These calculated values have been blurred a little, so none is exact

compound & space group & case & functional & (0/+) defect level above the top of the valence band [eV] \\
\hline
monoclinic HfO2 & P2_1/c & Sn-for-Hf substitution neighboring a Sn-for-Hf substitution (Sn_Hf–Sn_Hf) & approximate HSE06 & -0.2 \\